Estimates from a network trained on simulations for possibly hypothetical materials (not first-principles results).

We ran ML-DFT (r2SCAN) on KLi₂AcBi₂ (P3̄m1, no. 164) and found that its wavenumber of the most intense infrared band is 213 cm-1.
When NaLi₃ZrF₈ (Pbcm, no. 57) is calculated with ML-DFT (r2SCAN), the wavenumber of the most intense infrared band is 427 cm-1.
When Mg₆Sc₄Si₃S₂₂ (Pnma, no. 62) is calculated with ML-DFT (r2SCAN), the wavenumber of the most intense infrared band is 484 cm-1.
When SnZn₂F₆ (P3̄1m, no. 162) is calculated with ML-DFT (r2SCAN), the wavenumber of the most intense infrared band is 256 cm-1.